Within ML-DFT (r2SCAN), monoclinic La2CdTiO6 [No. 14] (remark: without LO-TO splitting) is found to have a top optical phonon of 671 cm-1.
Within ML-DFT (r2SCAN), monoclinic K21Na3GaB7Te24 [No. 14] is found to have an electronic permittivity by r2SCAN of 4.20.
Within ML-HSE06 with spin-orbit coupling where it matters, averaged at 300 K, over all directions, tetragonal AgInSe2 (AISe) [No. 122] is found to have a mean hole mass in HSE06 of 0.60 mₑ.
Within ML-r2SCAN+rVV10, tetragonal C14H18Cl2P2Pt [No. 84] is found to have an estimated band gap of 3.46 eV.